Within ML-DFT-HSE06, Pd6Cs2Se [Cmmm] is found to have an energy of formation of -0.22 eV/atom.
Pt2Sn2SeS [P21] was studied in ML-DFT-r2SCAN, where its energy of formation equals -0.63 eV/atom.
Within ML-r²SCAN+rVV10, silver tantalum sulfide (AgTa4S8) [Pm] is found to have an energy of formation of -1.12 eV/atom.
LaTh3C2Te2 [C2/m] was studied in ML-DFT-PBEsol, where its energy of formation equals -0.85 eV/atom.